Neural-network predictions for known or invented materials (not calculations)

crystal; functional; remark; electron barrier from the first layer into the second [eV]
AlAs/In₀.₁₈₇₅Al₀.₈₁₂₅As₀.₅P₀.₅ heterojunction (substrate: ZnSe(110)); ML-HSE06 + SOC; this method failed a lab check; -0.03